| Formula | Symmetry | System | Functional | WF [eV] |
|---|---|---|---|---|
| Zn4Pt3 | No. 12 | (11-2) surface plane | ML-r²SCAN | 4.75 |
| Y5Te3 | No. 193 | (21-32) surface plane | ML-r²SCAN | 3.10 |
| ZnCoCaP | No. 129 | (101) surface plane | ML-r²SCAN | 3.76 |
| AlCr4V5 | No. 71 | (112) surface plane | ML-r²SCAN | 4.52 |
| Nb3Sc6C8 | No. 2 | (110) surface plane | ML-r²SCAN | 3.54 |
| Mg | No. 162 | (2-1-12) surface plane | ML-r2SCAN+rVV10 | 3.75 |
| Ti6TcSi | Pm-3 | (211) surface | ML-r²SCAN | 3.74 |
| IrWTa2 | No. 131 | (111) surface plane | ML-r²SCAN | 4.17 |